{"compound": "BaZnS2", "space_group": "Pna21, No. 33", "method": "ML-r2SCAN", "hole mass [m_e]": 1.48}
{"compound": "CrGeVO6", "space_group": "P42nm, No. 102", "method": "ML-r²SCAN+U", "hole mass [m_e]": 4.1}
{"compound": "Ni2Mn3V(PO4)6", "space_group": "P1", "method": "ML-r²SCAN+U", "hole mass [m_e]": 4.8}
{"compound": "FeInV2O8", "space_group": "Pnnm, No. 58", "method": "ML-r²SCAN+U", "hole mass [m_e]": 4.4}
{"compound": "NaInFe2Cl8", "space_group": "C2/m", "method": "ML-r²SCAN+U+rVV10", "hole mass [m_e]": 12.8}
{"compound": "Rb2AcNdMo4O16", "space_group": "P1, No. 1", "method": "ML-r²SCAN+rVV10", "hole mass [m_e]": 8.6}
{"compound": "KAg2YCl6", "space_group": "R3", "method": "ML-r²SCAN+rVV10", "hole mass [m_e]": 2.97}
{"compound": "InAl3S4", "space_group": "P2/m, No. 10", "method": "ML-r²SCAN+rVV10", "hole mass [m_e]": 0.86}